Rough figures, taken from calculations and perturbed at random

crystal  space group  case  functional  remark  result
3C-SiC  -  vacancy–B complex (Vac_{Si}–B_{Si})  approximate hybrid DFT (HSE06)  B_Si–v_Si(0) can rearrange into a lower defect; B_Si–v_Si can rearrange into a lower defect; v_Si can rearrange into a lower defect  binding energy (positive if they attract) (B_Si(0) + v_Si(0) → B_Si–v_Si(0)) 1.12 eV
wurtzite AlN  P63mc  vacancy–Y complex (Vac_{Al}–Y_{Al})  approximate hybrid DFT (HSE06)  Y_Al–v_Al can rearrange into a lower defect  transition level above valence band (-1/-2) 2.67 eV
HfO2  Pca21  N on O's site next to N on O's site  approximate hybrid DFT (HSE06)  -  binding energy (positive if they attract) (N_O(0) + N_O(+1) → N_O–N_O(+1)) 2.43 eV
ordered Hf0.5Zr0.5O2  Pc  H–Ta complex (H_{i}–Ta_{Hf}), atomically ordered alloy  approximate hybrid DFT (HSE06)  some electrons of Ta_Hf–H_i(-3) may be the host's own  binding energy (positive if they attract) (Ta_Hf(-2) + H_i(-1) → Ta_Hf–H_i(-3)) 0.41 eV
alpha-Al2O3  R-3c  Ca on Al's site next to Hf on Al's site  approximate hybrid DFT (HSE06)  -  transition level above valence band (+2/+1) 0.51 eV